| Compound | Space group | Case | Functional | Remark | Result |
|---|---|---|---|---|---|
| crystalline VAlC2/a-HfO2 gate stack, with 2 O/nm² at the interface | - | - | ML-DFT-r2SCAN | a learned potential made the glass; this method failed a lab check | effective work function 3.67 eV |
| Be1 S2 Zn1(110) surface | No. 31 | from the bulk band edges | ML-r²SCAN+rVV10 | - | ionization potential 6.31 eV |
| Y5Sn3S | P63/mcm | - | ML-DFT-r2SCAN | - | plasma frequency 1.59 eV |
| BaWSiN4 | C2/c | - | ML-DFT-r2SCAN | - | hole mass 1.97 m_e |
| Pnnm CuSe2(010)/I-42d CuInSe2(101) interface, coincidence cell 2 | - | - | ML-r²SCAN+rVV10 | this method failed a lab check | work of separation 0.43 J/m² |
| Cd1 O4 Sr3 | No. 156 | neutral Cd vacancy, Cd-rich | ML-DFT-r2SCAN | - | defect formation energy 4.38 eV |
| Co1 K1 S4 U2 | No. 63 | - | ML-DFT-HSE06 | - | estimated band gap 0.00 eV |
| amorphous Si95B5 oxynitride with 18% N | - | - | ML-r²SCAN with HSE06's shift | a learned potential made the glass; this method failed a lab check | estimated Tauc gap 5.90 eV |
| melt-quenched amorphous Si0.78Te0.22O2 | - | - | ML-DFT-r2SCAN | a learned potential made the glass | static dielectric constant 5.74 |
| Au3 Co2 Fe1 O6 | No. 12 | - | ML-r²SCAN+U | - | hole mass 0.95 m_e |
| melt-quenched amorphous AlSiOxNy (Al:Si = 63:37, O:N = 51:49) | - | - | ML-r²SCAN+rVV10 | a learned potential made the glass | density 3.02 g/cm³ |
| Ag1 Ge2 Mn2(201) surface | No. 127 | - | ML-r²SCAN+rVV10 | - | work function 4.48 eV |